# Predictions of a model fitted to DFT

Compound; Space group; Method; Interband ε2 at 5 eV
La₂LiPd₂ intermetallic; P4/mbm, #127; ML-DFT-r2SCAN; 6.02
Ir3PtLi4; P4/mmm; ML-DFT-r2SCAN; 4.94
Ni₄InSn₆ intermetallic; I4̄2m, #121; ML-DFT-r2SCAN; 8.23
Sr₂AuAl₂ intermetallic; C2/m, #12; ML-DFT-r2SCAN; 4.34
OsCo7; P4/mmm; ML-DFT-r2SCAN; 6.09
BaIrV₄ intermetallic; Cmcm, #63; ML-DFT-r2SCAN; 7.49
Sr7LaY8Rh32; P-1; ML-DFT-r2SCAN; 6.23
NiPdIn3; I4mm; ML-DFT-r2SCAN; 6.07
PtZnGa; Pnma; ML-DFT-r2SCAN; 7.02
La2Pt3Zn4Si; P-4m2; ML-DFT-r2SCAN; 7.15
gallium nickel germanide Ga₂Ni₁₅Ge; Cm, #8; ML-DFT-r2SCAN; 6.61
N3 O3 Sn2 Y8; P3̄m1, #164; ML-DFT-r2SCAN; 4.75
InGaCoNiS4; Pm; ML-DFT-r2SCAN; 6.46
Ni₂Bi intermetallic; Cmc2₁, #36; ML-DFT-r2SCAN; 8.6
Al1 B8 Si1 Y3; R3, #146; ML-DFT-r2SCAN; 8.8
HfPtAl2; Cmcm; ML-DFT-r2SCAN; 10.2
B5 Li5 Nb2 W3; P6̄2m, #189; ML-DFT-r2SCAN; 8.6
Bi1 Sb2 Sc6 Te3; C2/m, #12; ML-DFT-r2SCAN; 8.6
lithium germanide Li₁₅Ge₄; I4̄3d, #220; ML-DFT-r2SCAN; 5.10
AgPd₆Zn₂ intermetallic; P4₂/mnm, #136; ML-DFT-r2SCAN; 5.37
platinum phosphide Pt₃P₂; C2/c, #15; ML-DFT-r2SCAN; 9.7
Cu4 Ge1 Ni2 Pd2; P6̄, #174; ML-DFT-r2SCAN; 6.59
Au14 Ir38 Mg7 Sn2 Y1; Amm2, #38; ML-DFT-r2SCAN; 7.01
LaNiZn₄ intermetallic; Pmma, #51; ML-DFT-r2SCAN; 7.08